A machine-learned model estimated all of the following values to approximate the stated functional; they are not calculations or measurements. Some random noise has been added.

The ML-HSE06 hybrid DFT data give the association energy (neutral defects, energy cost of separating the pair) for a complex of substitutional Au and substitutional Y in diamond-cubic germanium (Fd-3m) as about 1.2 eV.
The ML-r2SCAN+rVV10 result for the relaxed film-substrate work of separation of the Cu(111)/MoO₂(1̄01) interface with 7.4e14 atoms/cm² of C (remark: this method has passed no lab check, and failed one on pairs that react) is 1.42 J m-2.
This section concerns a complex of one vacancy and one Al and two N on adjoining lattice sites in Si (silicon), whose total binding energy (neutral cluster relative to all its separate neutral parts, positive if bound) in ML-HSE06 hybrid DFT is 6.4 eV.
If ML-HSE06 hybrid DFT is used for substitutional hafnium adjacent to scandium at an interstitial site in silicon-I, the resulting association energy (positive means attraction) for neutral defects is about 1.16 eV.
Going by ML-r2SCAN+rVV10, the relaxed work of separation (cost per unit area of detaching the film, with the impurity on the more favourable face) for Ir(111) on Pt-terminated PtCoO₂(0001) with 1.3e15 atoms/cm² of O between them (remark: this method has passed no lab check, and failed one on pairs that react) should be 3.4 J m-2.
In ML-r2SCAN+rVV10, the relaxed work of adhesion associated with the Cu(111)-on-NiSi(011) interface carrying 1.2e15 C atoms per square centimetre (remark: this method has passed no lab check, and failed one on pairs that react) is 1.87 J m-2.
If you need the work of separation for the interface between Au(111) and BaO(001) containing 8.4e14 atoms/cm² of B (remark: this method failed a lab check: a work of adhesion's change between two substrates), ML-r2SCAN+rVV10 gives 2.13 J m-2.
Going by ML-HSE06 hybrid DFT, the binding energy for neutral defects (> 0 is attractive) for the lithium–chromium complex (Li_Ge–Cr_Ge) in diamond-cubic germanium (Fd-3m, cubic) should be 1.5 eV.
Checked the ML-HSE06 hybrid DFT Eb (positive = bound) for neutral pair from neutral constituents for S_i–Au_i in zircon (ZrSiO4) and got about 1.1 eV.
This section concerns Cu(111) bonded to TaSi₂(0001) with S at 0.15 monolayer coverage in between (remark: this method has passed no lab check, and failed one on pairs that react), whose relaxed work of separation (cost per unit area of detaching the film, with the impurity on the more favourable face) in ML-r2SCAN+rVV10 is 2.4 J m-2.
